{"formula": "ordered Hg0.75Zn0.25Te", "sg": "P-43m", "xc": "ML-r2SCAN+rVV10 and r2SCAN", "highest thickness coupling coefficient k_t² [%]": 0.10}
{"formula": "Mg4B6O12Se", "sg": "I-43m", "xc": "ML-DFT-r2SCAN", "highest thickness coupling coefficient k_t² [%]": 0.90}
{"formula": "Y3CoO6", "sg": "Cmc2_1", "xc": "ML-r2SCAN and HSE06", "highest thickness coupling coefficient k_t² [%]": 0.40}
{"formula": "La2Nd2TeSO4", "sg": "I4mm", "xc": "ML-DFT-r2SCAN", "highest thickness coupling coefficient k_t² [%]": 2.14}
{"formula": "BaZn2BeO4", "sg": "I-42m", "xc": "ML-DFT-r2SCAN", "highest thickness coupling coefficient k_t² [%]": 0.80}
{"formula": "Pa3Sb(AsO4)6", "sg": "R3", "xc": "ML-DFT-r2SCAN", "highest thickness coupling coefficient k_t² [%]": 1.73}
{"formula": "CoMnF4", "sg": "Cmc2_1", "xc": "ML-PBEsol+U", "highest thickness coupling coefficient k_t² [%]": 0.95}
{"formula": "Zn4Be3Si3O12Se", "sg": "P-43n", "xc": "ML-DFT-r2SCAN", "highest thickness coupling coefficient k_t² [%]": 0.05}
{"formula": "LaMgInTe4", "sg": "I-4", "xc": "ML-DFT-r2SCAN", "highest thickness coupling coefficient k_t² [%]": 1.14}
{"formula": "CaVO3F", "sg": "P-62c", "xc": "ML-DFT-r2SCAN", "highest thickness coupling coefficient k_t² [%]": 2.40}
{"formula": "Sr3MgGe4O12", "sg": "Pm", "xc": "ML-DFT-r2SCAN", "highest thickness coupling coefficient k_t² [%]": 0.20}
{"formula": "NiFe2SnO6", "sg": "P1", "xc": "ML-r2SCAN+U and HSE06", "highest thickness coupling coefficient k_t² [%]": 1.41}
{"formula": "ordered MgTe0.25Se0.75", "sg": "R3m", "xc": "ML-DFT-r2SCAN", "highest thickness coupling coefficient k_t² [%]": 1.46}
{"formula": "strontium dialuminate (SrAl4O7)", "sg": "Pmn2_1", "xc": "ML-DFT-r2SCAN", "highest thickness coupling coefficient k_t² [%]": 22.90}
{"formula": "Ba2NdAlO5", "sg": "P21", "xc": "ML-DFT-r2SCAN", "highest thickness coupling coefficient k_t² [%]": 3.90}
{"formula": "HgBeSe2", "sg": "Pna21", "xc": "ML-DFT-r2SCAN", "highest thickness coupling coefficient k_t² [%]": 0.23}
{"formula": "Ga5As3S3", "sg": "Pmm2", "xc": "ML-DFT-r2SCAN", "highest thickness coupling coefficient k_t² [%]": 0.69}
{"formula": "TmBiO3", "sg": "R3c", "xc": "ML-DFT-r2SCAN", "highest thickness coupling coefficient k_t² [%]": 44.61}
{"formula": "GeWO4", "sg": "I4_1md", "xc": "ML-r2SCAN+U and HSE06", "highest thickness coupling coefficient k_t² [%]": 0.38}
{"formula": "Ba2Be3ZnSn4S14", "sg": "Fmm2", "xc": "ML-DFT-r2SCAN", "highest thickness coupling coefficient k_t² [%]": 2.15}
{"formula": "Na2SrP4O12", "sg": "I-4", "xc": "ML-DFT-r2SCAN", "highest thickness coupling coefficient k_t² [%]": 1.47}
{"formula": "Na2Tl2InBiS7", "sg": "R3m", "xc": "ML-r2SCAN+rVV10 and r2SCAN", "highest thickness coupling coefficient k_t² [%]": 2.97}
{"formula": "double half-Heusler Ti2Ni2InSb", "xc": "ML-DFT-r2SCAN", "highest thickness coupling coefficient k_t² [%]": 1.08}
{"formula": "LiAlCr4S8", "sg": "R3", "xc": "ML-r2SCAN and HSE06", "highest thickness coupling coefficient k_t² [%]": 0.15}
{"formula": "ordered Hg0.5Zn0.5O", "sg": "Pc", "xc": "ML-DFT-r2SCAN", "highest thickness coupling coefficient k_t² [%]": 2.62}
{"formula": "AgRuF6", "sg": "P312", "xc": "ML-DFT-r2SCAN", "highest thickness coupling coefficient k_t² [%]": 0.45}
{"formula": "GeSb4S7", "sg": "R3m", "xc": "ML-r2SCAN+rVV10 and r2SCAN", "highest thickness coupling coefficient k_t² [%]": 7.53}
{"formula": "CaYGa3OSe6", "sg": "P21", "xc": "ML-DFT-r2SCAN", "highest thickness coupling coefficient k_t² [%]": 0.52}
{"formula": "Pd2MnF6", "sg": "R3", "xc": "ML-r2SCAN+U and HSE06", "highest thickness coupling coefficient k_t² [%]": 0.84}
{"formula": "Mn2InAgS4", "sg": "I-42m", "xc": "ML-DFT-r2SCAN", "highest thickness coupling coefficient k_t² [%]": 0.89}
{"formula": "Cd3AsS4I", "sg": "P6_3mc", "xc": "ML-r2SCAN+rVV10 and r2SCAN", "highest thickness coupling coefficient k_t² [%]": 2.79}
{"formula": "cobalt(III) phosphate (CoPO4)", "sg": "I4_1md", "xc": "ML-r2SCAN+U and HSE06", "highest thickness coupling coefficient k_t² [%]": 0.92}